Estimates, from a fitted model

Columns: ML-estimated characteristic Debye temperature [K]; ML-estimated hardness H [GPa]
SrK2GeSe4 192 1.30
AlFe11Ge3C 401 6.9
V0.89Ta0.11 339 3.04
CoCuSiW 349 7.8
LuV6Ge6 505 8.2
tetragonal YNi2B2Sn (space group I4/mmm) 409 8.9
LaNi2Ge0.22P1.78 412 6.7
EuRh2Ge2 253 5.5
triclinic MnK2P2H2I8F2 (space group P-1) 116 1.00
AgFeKF5 272 2.03
N2ScY 693 17.7
MnCl 231 1.45
CuYAsO 304 4.49
Os4DySb12 264 4.57
tetragonal PtFe3Ca (space group I4mm) 278 4.77
Mo6H20Br14O9 185 1.58
BaGa5 288 3.23
GaAlNd 326 3.78
TiNb1.84H0.16Mo 319 4.53
Mn0.5375La1.6125Ir5B2 269 8.4
PtRhSi3 347 9.1
Cd13Ba2Te9S6 168 1.16
PdInDy 215 3.31
Be2NaBrCl4 209 0.99
Sr2Cr3(PSe)2 (space group I4/mmm) 288 4.19
TaSe1.91Te0.09 (space group R3m) 198 2.86
TeMg2Al2 298 2.07
Na0.04Ba0.96 110 0.382
Ru7Ni3 497 3.39
ScTe3 192 1.45
LaSb2Rh2 250 4.35
tetragonal Al4CoYSi2 (space group P4/mmm) 516 5.8